Machine-learning estimates, not calculations

Compound & Space group & System & Theory & Result \\
\hline
polar orthorhombic HfO2 & - & Sr_Hf-Na_i complex & ML-predicted HSE06 & binding energy (positive if they attract) (Sr_Hf(0) + Na_i(+1) → Sr_Hf–Na_i(+1)) 0.31 eV \\
InGaZnO4 & P2/m & single Cd atom replacing Ga next to a vacancy on the Zn sublattice, an ordered alloy & ML-estimated HSE06 & complex binding energy, Cd_Ga(-1) + v_Zn(-2) → Cd_Ga–v_Zn(-3) -0.61 eV \\